Estimated by a model fitted to DFT

2H-AlN, Ca on Al's site next to interstitial Li by ML-predicted HSE06 → binding energy of the +1 complex 0.46 eV
β-Ga2O3 (C2/m), interstitial gallium beside an oxygen vacancy by ML-HSE06 → binding energy of the +5 complex -1.46 eV
wurtzite GaN (P63mc), complex of C in place of one Ga atom and a Zr atom occupying a Ga site by ML-estimated HSE06 → Fermi-level-dependent binding energy at the conduction band's bottom 0.79 eV
zinc-blende InP (F-43m), N on P's site next to Sn on In's site by estimated HSE06 → binding energy (positive if they attract) (N_P(0) + Sn_In(+1) + e⁻ → N_P–Sn_In(0)) 0 eV
anatase TiO2 (I41/amd), Si-on-Ti substitution with Ga on the Ti sublattice as its nearest neighbour by ML-HSE06 → binding energy for Ga_Ti(-1) + Si_Ti(0) → Ga_Ti–Si_Ti(-1) 0.18 eV
HfZrO4 (Pc), complex of S replacing an O atom and a vacant Hf site, an ordered alloy by estimated HSE06 → equilibrium binding energy at the host's own trapped hole's level 5.59 eV
Si-I, complex of one Cl atom in place of a host Si atom and an extra Cu atom between lattice sites at nearest-neighbour separation by estimated HSE06 → fixed-charge binding energy (q = 0) 1.44 eV
polar orthorhombic HfO2, S at an O site paired with an extra, interstitial Be atom by ML-estimated HSE06 → binding energy of the pair in charge state 0 0.43 eV
HfSiO4 (I41/amd), nearest-neighbour configuration of Sr occupying one Hf site and the Si_Hf substitutional defect by ML-estimated HSE06 → charge-conserving binding energy for Si_Hf(-1) + Sr_Hf(-2) → Si_Hf–Sr_Hf(-3) -0.13 eV
bixbyite In2O3 (Ia-3), germanium on the indium site paired with sulfur replacing an oxygen atom by estimated HSE06 → binding energy with the Fermi level at the conduction band's bottom 0.36 eV
C (Fd-3m), Cd_C-Mg_C pair by surrogate HSE06 → binding energy of the 0 complex 7.64 eV
zinc-blende SiGe, nearest-neighbour pair of Se at a site normally held by Ge and substitutional Mg on the Si site, an ordered alloy by ML-estimated HSE06 → reaction energy gain for Mg_Si(-2) + Se_Ge(+2) → Mg_Si–Se_Ge(0) 2.16 eV
zinc-blende SiC, complex of an empty Si lattice site and a single Na atom replacing Si at nearest-neighbour separation by ML-HSE06 → binding energy at E_F = mid-gap 1.68 eV
tetragonal SrTiO3, nearest-neighbor pair of tin at a titanium site and tin on the strontium site by surrogate HSE06 → equilibrium binding energy at the host's own trapped hole's level -0.04 eV
zinc-blende ZnSe, As_Se-Li_Zn complex by ML-HSE06 → reaction energy gain for As_Se(+1) + Li_Zn(-1) + h⁺ → As_Se–Li_Zn(+1) 0.74 eV
theta-Al2O3, C on Al's site next to a vacancy of O by surrogate HSE06 → binding energy of the pair in charge state -3 2.04 eV
orthorhombic Si2N2O, first-neighbour pair formed by the Na_i defect and a single F interstitial by estimated HSE06 → binding energy for E_F pinned at the conduction band's bottom 0.66 eV
rutile SnO2, K at a site normally held by Sn as a nearest neighbour of substitutional Nb on the Sn site by estimated HSE06 → charge-conserving binding energy for K_Sn(+1) + Nb_Sn(+1) → K_Sn–Nb_Sn(+2) 0.4 eV
bulk 2H-MoS2, Se occupying one S site in the first coordination shell of substitutional Y on the Mo site by surrogate HSE06 → binding energy evaluated at the conduction band's bottom -0.03 eV
α-quartz SiO2, single Si interstitial in the first coordination shell of a single Zn atom replacing Si by surrogate HSE06 → energy released by the reaction Zn_Si(0) + Si_i(+2) → Zn_Si–Si_i(+2) 4.24 eV
h-BN (P63/mmc), P_B-P_N pair by ML-estimated HSE06 → binding energy evaluated at the conduction band's bottom 1.98 eV
litharge-type SnO, interstitial Li atom as a nearest neighbour of a single Mn interstitial by ML-predicted HSE06 → binding energy, neutral complex from neutral partners 0.08 eV
bixbyite Sc2O3, Cl occupying one O site paired with a vacant O site at nearest-neighbour distance by ML-predicted HSE06 → binding energy associated with Cl_O(+1) + v_O(0) → Cl_O–v_O(+1) 0.26 eV
InGaZnO4 (P2/m), nearest-neighbour pair of a single Ge atom replacing Ga and the N_O substitutional defect, an ordered alloy by estimated HSE06 → complex binding energy, Ge_Ga(+1) + N_O(-1) → Ge_Ga–N_O(0) 0.74 eV